These calculated values have been blurred a little, so none is exact

Diffusion of interstitial hafnium in ordered zinc-blende As$_{2}$GaIn (P$\bar{4}$m2) (charge state +2) was studied in approximate DFT-r2SCAN, where its migration energy for two-dimensional diffusion in the (0 0 1) plane equals 0.88 eV. Aluminum on the hafnium site neighboring titanium on the hafnium site in monoclinic hafnium dioxide (P2$_{1}$/c) was studied in approximate DFT-HSE06, where its (−/0) charge transition level above the VBM equals 0.61 eV. Al on Si's site next to interstitial F in α-quartz SiO2 (P3221) was studied in approximate DFT-HSE06 (remark: Al_Si–F_i can rearrange into a lower defect; F_i(+1) can rearrange into a lower defect; F_i can rearrange into a lower defect), where its binding energy E$_{b}$ for Al$_{\mathrm{Si}}^{0}$ + F$_{\mathrm{i}}^{+}$ -> (Al$_{\mathrm{Si}}$-F$_{\mathrm{i}}$)$^{+}$ (energy released on pairing) equals 0.83 eV. An interstitial hydrogen atom neighboring an interstitial hydrogen atom in tetragonal strontium titanium oxide was studied in approximate DFT-HSE06 (remark: sensitive to the host's soft mode; the perfect host can distort, which the reference lacks), where its binding energy E$_{b}$ for neutral defects (energy released on pairing) equals -0.31 eV. Within approximate DFT-HSE06, aluminum on a lattice site neighboring aluminum on a lattice site in cubic diamond (carbon) is found to have a binding energy E$_{b}$ for Al$_{\mathrm{C}}^{0}$ + Al$_{\mathrm{C}}^{+}$ -> (Al$_{\mathrm{C}}$-Al$_{\mathrm{C}}$)$^{+}$ (energy released on pairing) of 3.17 eV. Gallium on the arsenic site neighboring magnesium on the gallium site in gallium(III) arsenide (GaAs) was studied in approximate DFT-HSE06, where its (−/0) charge transition level above the VBM equals -0.47 eV. Mg on Al's site next to N on O's site in θ-Al2O3 (C2/m) was studied in approximate DFT-HSE06, where its binding energy E$_{b}$ for Mg$_{\mathrm{Al}}^{-}$ + N$_{\mathrm{O}}^{0}$ -> (Mg$_{\mathrm{Al}}$-N$_{\mathrm{O}}$)$^{-}$ (energy released on pairing) equals -0.39 eV. Calcium on the aluminum site neighboring sulfur on the nitrogen site in aluminium nitride (AlN) was studied in approximate DFT-HSE06, where its (+/2+) charge transition level above the VBM equals -0.06 eV. Within approximate DFT-HSE06, nitrogen on the selenium site neighboring a selenium monovacancy in zinc(II) selenide (ZnSe) is found to have a (−/+) charge transition level above the VBM of 1.37 eV. Within approximate DFT-HSE06, lithium on the gallium site neighboring zinc on the gallium site in gallium(III) nitride (GaN) (remark: the host may rearrange around Li_Ga–Zn_Ga(+1); a lower state of Li_Ga–Zn_Ga(+1) may be missing; the host may rearrange around Li_Ga–Zn_Ga(0)) is found to have a (0/+) charge transition level above the VBM of 0.38 eV. Gallium on the hafnium site neighboring an oxygen monovacancy in hafnium zirconate (HfZrO$_{4}$) (Pc) (ordered alloy) was studied in approximate DFT-HSE06, where its binding energy E$_{b}$ for Ga$_{\mathrm{Hf}}^{0}$ + V$_{\mathrm{O}}^{2+}$ -> (Ga$_{\mathrm{Hf}}$-V$_{\mathrm{O}}$)$^{2+}$ (energy released on pairing) equals 1.08 eV. Aluminum on the tin site neighboring antimony on the tin site in cassiterite (stannic oxide) was studied in approximate DFT-HSE06, where its (0/+) charge transition level above the VBM equals 0.76 eV. Within approximate DFT-HSE06, aluminum on the titanium site neighboring an interstitial hydrogen atom in rutile (titania) (remark: sensitive to the host's soft mode) is found to have a binding energy E$_{b}$ for Fermi level at the host's own trapped electron's level (energy released on pairing) of 0.12 eV. Within approximate DFT-HSE06, aluminum on the zinc site neighboring sodium on the zinc site in zinc(II) oxide (ZnO) (remark: a level of Na_Zn may be missing) is found to have a binding energy E$_{b}$ for E$_{F}$ = E$_{v}$ + E$_{g}$/2 (energy released on pairing) of 1.26 eV. Within approximate DFT-HSE06, carbon on a lattice site neighboring an interstitial nitrogen atom in elemental silicon (Si) is found to have a binding energy E$_{b}$ for neutral defects (energy released on pairing) of 0.73 eV. Vacancy-assisted diffusion of substitutional ruthenium on tantalum sites in bcc tantalum metal (Im$\bar{3}$m) was studied in approximate DFT-r2SCAN, where its 3D migration energy barrier E$_{m}$ equals 2.29 eV. Within approximate DFT-HSE06, carbon on the arsenic site neighboring a boron monovacancy in c-boron monoarsenide is found to have a (3−/2−) charge transition level above the VBM of 1.86 eV. Boron on the carbon site neighboring boron on the carbon site in 3C-carborundum was studied in approximate DFT-HSE06, where its binding energy E$_{b}$ for B$_{\mathrm{C}}^{-}$ + B$_{\mathrm{C}}^{0}$ -> (B$_{\mathrm{C}}$-B$_{\mathrm{C}}$)$^{-}$ (energy released on pairing) equals 0.46 eV. Ge migration by the interstitial mechanism in ZrO2 (P21/c) (monoclinic, charge 0) was studied in approximate DFT-r2SCAN, where its migration energy for two-dimensional diffusion in the (1 0 0) plane equals 2.86 eV. N migration by the interstitial mechanism in HfSiO4 (I41/amd) (zircon-type, charge +3) was studied in approximate DFT-r2SCAN, where its 3D migration energy barrier E$_{m}$ equals 2.48 eV. Within approximate DFT-HSE06, germanium on the gallium site neighboring silicon on the gallium site in beta-gallia (C2/m) (remark: at or just beyond a band edge in HSE06) is found to have a (0/2+) charge transition level above the VBM of 4.77 eV. Hf on Al's site next to a vacancy of La in rhombohedral LaAlO3 (R-3c) was studied in approximate DFT-HSE06 (remark: the host may rearrange around Hf_Al–v_La(0)), where its binding energy E$_{b}$ for Hf$_{\mathrm{Al}}^{+}$ + V$_{\mathrm{La}}^{-}$ -> (Hf$_{\mathrm{Al}}$-V$_{\mathrm{La}}$)$^{0}$ (energy released on pairing) equals 0.58 eV. Fluorine on the oxygen site neighboring tungsten on the indium site in indium gallium zinc oxide (InGaZnO$_{4}$) (P2/m) (ordered alloy) was studied in approximate DFT-HSE06, where its (2+/3+) charge transition level above the VBM equals 2.56 eV. Diffusion of interstitial hydrogen in bulk 2H-tungsten(IV) selenide (P6$_{3}$/mmc) (charge state +1) was studied in approximate DFT-HSE06, where its migration energy for two-dimensional diffusion in the (0 0 1) plane equals 0.8 eV.